Surrogate-model predictions

Task: estimate the ML-estimated r²SCAN+rVV10 result for Mg(10-10) [P6_3/mmc]/Nb4O5(101) [P4_2/nmc].
Answer: work of separation (WoS) 1.9 J/m²